Machine-learning estimates for real and hypothetical materials

With an ML model of the study of a defect (r²SCAN, against HSE06's band edges), we obtain for hydrogen at an interstitial site (H_i) in MgGeO3 (Cmcm, no. 63) (remark: further charges may be stable) a defect formation energy E_f (EF at midgap, most favorable chemical potentials) of 0.58 eV.